Values estimated by a neural network.

Calculations on the (100) surface of Sr2LaMg2In5Ga4 [P-42m] with ML-r2SCAN yield a *OH adsorption energy ΔE from r2SCAN of -1.80 eV.

With ML-HSE06, we obtain for Na2Ti2V13S20 [P-6] an estimated bandgap energy of 0.71 eV.

With ML-r2SCAN, we obtain for NaCuTa2O6 [P4_2/nmc] a shear modulus G of 101 GPa.

Calculations on Sc3Pt2S [Immm] with ML-PBEsol yield a bulk modulus K of 121 GPa.

Calculations on FeCo4Ge4Pd [R3] with ML-r2SCAN yield an estimated bandgap energy of 0.00 eV.

With ML-r2SCAN, we obtain for K2TiO2Se [Cmcm] an orientation-averaged linear expansion coefficient α(300 K) of 20.3 ppm/°C.

Calculations on the amorphous Al2O3–GaPt interface, with 7 O/nm² at the interface with ML-r2SCAN (remark: a learned potential made the glass; this method failed a lab check) yield a Φ_m,eff of 5.51 eV.

Calculations on Sr(001) on Nb2O5(100) (B-type pentoxide structure) with ML-r2SCAN+rVV10 with HSE06 band edges yield an n-type SBH of 0.24 eV.